Surrogate-model predictions

Compound; Method; Interfacial work of separation [J m⁻²]
C2/c ZnSiO3(110) on I4/mmm Sm2O2Te(103); ML-predicted r2SCAN+rVV10; 1.1
R-3m LiPb(11-20) on P63/mmc Os(10-10); ML-predicted r2SCAN+rVV10; 2.6